| crystal | space group | system | theory | remark | result |
|---|---|---|---|---|---|
| monoclinic Ta2N3F | P21, #4 | - | ML-DFT (r2SCAN) | without LO-TO splitting | highest zone-center phonon 929 cm⁻¹ |
| P-6m2 WN(10-12) on I-42d AgAlSe2(101) | - | - | ML-r2SCAN+rVV10 with HSE06 band edges | this method failed a lab check | electron barrier 0.83 eV |
| Bi4SnSe8 | R3m | - | ML-hybrid DFT (HSE06) | - | predicted band gap 0.40 eV |
| amorphous Si0.82Bi0.13Sr0.05O1.54N0.23 | - | - | ML-r2SCAN+rVV10 | a learned potential made the glass | Young's modulus 75 GPa |
| monoclinic Bi4HgS7 | Cm, #8 | Bi self-interstitial, under the most favorable growth conditions for the defect | ML-r2SCAN+rVV10 with HSE06 band edges | further charges may be stable | formation energy with Fermi level in mid gap 0.27 eV |
| monoclinic ordered Al0.45In0.3Ga0.25As | P21/c, #14 | temperature: 300 | ML-DFT (r2SCAN) | - | mean lattice thermal conductivity with one isotope of each element at 300 K by the Boltzmann equation in r2SCAN 12.3 W/(m K) |
| LaPt5Ge3 | Cmc21 | - | ML-DFT (r2SCAN) | - | plasma frequency 2.63 eV |
| Y2SnSe4 | Cmc21 | - | ML-hybrid DFT (HSE06) | - | predicted band gap 1.46 eV |
| Sr0.5Ca0.5Zr0.75Ti0.25O3/KNbO3 on KNbO3(001) | - | - | an ML model of a dielectric-dependent hybrid+SOC | this method failed a lab check | electron barrier from the first layer into the second -1.63 eV |
| Ti5NiBi3 | P63/mcm | - | ML-DFT (r2SCAN) | - | shear modulus 58 GPa |
| TiZn31C16 | I-43m | - | ML-hybrid DFT (HSE06) | - | predicted band gap 0.00 eV |
| monoclinic MgNi7W6O20 | P21, #4 | - | ML-hybrid DFT (HSE06) | - | predicted band gap 1.36 eV |
| tetragonal ordered Cs0.8Rb1.2HfSe3 | I4mm, #107 | - | ML-r2SCAN+rVV10 | - | formation energy -1.56 eV per atom |
| monoclinic BaNiMoO6 | C2, #5 | - | ML-r2SCAN+U | - | hole mass 5.0 m_e |
| CuSe2 on an InAlP2(001) substrate | - | - | ML-r2SCAN with HSE06 band edges | this method failed a lab check | electron barrier 1.25 eV |
| amorphous Mg9Ge37Se54 (at.%) | - | - | ML-r2SCAN+rVV10 | a learned potential made the glass | density 4.50 g/cm³ |